Crystal, Space group, System, Method, Defect formation energy [eV]
GaS2, C2/c, "V_S⁰, S-rich", ML-r2SCAN+rVV10, 0.94